Estimated by a model fitted to DFT

| compound | case | method | neutral binding energy [eV] |
|---|---|---|---|
| monoclinic HfO2 | nearest-neighbour configuration of Zr occupying one Hf site and a single H interstitial | ML-estimated HSE06 | 0.21 |